Surrogate-model predictions

F-43m aluminum phosphide (110) with a P4₃2₁2 zinc diphosphide (001) overlayer by ML-predicted r2SCAN+rVV10 → W_sep 0.64 J/m2
I4/mmm molybdenum disilicide (101) with a P6₃/mcm Y₅Si₃(10-10) overlayer by ML-predicted r2SCAN+rVV10 → W_sep 3.41 J/m2
Pnma LaLuO3(100) on Pbam Bi2Al4O9(100) by ML-predicted r2SCAN+rVV10 → W_sep 0.52 J/m2
F-43m boron arsenide (110) with a P6₃/mcm Hf₅Al₃N(10-11) overlayer by ML-predicted r2SCAN+rVV10 (remark: this method failed a lab check: work of separation) → W_sep 2.58 J/m2